{"formula": "amorphous germanium-silicon (28 at.% Ge and 72 at.% Si)", "xc": "ML-r2SCAN with HSE06's shift", "remark": "a learned potential made the glass; this method failed a lab check", "estimated Eg (Tauc) [eV]": 1.15}
{"formula": "Pd4PtBi", "sg": "C2/m, no. 12", "xc": "ML-r²SCAN", "estimated bandgap energy [eV]": 0.00}
{"formula": "Nb", "case": "dilute Ga impurity", "xc": "ML-r²SCAN", "solution enthalpy referenced to the pure solute element [eV]": -0.79}
{"formula": "CaSnO3", "sg": "R-3, no. 148", "case": "Li substituting for Ca (Li_Ca)", "xc": "ML-r2SCAN with HSE06 band edges", "remark": "further charges may be stable", "(0/-) level relative to the valence band maximum [eV]": 1.25}
{"formula": "RhSbP", "sg": "P2_1/c, no. 14", "case": "C substituting for P (C_P)", "xc": "ML-HSE06", "remark": "further charges may be stable", "(+/0) level relative to the valence band maximum [eV]": 0.08}
{"formula": "P63/mmc K3Sb(0001) on I-42d SiO2(101)", "xc": "ML-r2SCAN+rVV10", "remark": "this method failed a lab check", "W_sep [J m-2]": 1.56}
{"formula": "a-Bi36.4Y8O34N21.7", "xc": "ML-r2SCAN+rVV10", "remark": "a learned potential made the glass", "volumetric mass density [g/cc]": 7.61}
{"formula": "amorphous germanium-arsenic-tellurium (23 at.% Ge, 52 at.% As and 25 at.% Te)", "xc": "ML-r²SCAN", "remark": "a learned potential made the glass", "dielectric constant κ (static)": 20.1}